Estimates, from a fitted model

# ML-estimated thermal conductivity [W/(m K)]; ML-estimated bulk modulus B [GPa]
EuCuC2O6 3.38 80
Al$_{0.05}$Ge$_{0.95}$ 8.7 69
Ba2 Fe1 O6 Sb1 4.79 160
KBr$_{0.6}$H$_{0.4}$ 1.73 16
Bi13 Rb9 Te24 0.68 28
As3 Ni1 16.2 110
Ba2SiTe0.2S3.8 0.83 39
HfCoSb0.4Te0.6 7.9 130
CaAu5O7F3 2.70 80
EuTeSe2O 1.09 45
In$_{0.8}$Ga$_{0.2}$N 29.7 140
Ag1 Br7 P2 0.61 12
As3 O9 Y1 4.16 69
Mn$_{0.33}$TeZn$_{0.67}$ 3.00 42
Sb2 Te5 1.10 26
Nb$_{2.3}$Ge$_{1.7}$ 10.3 180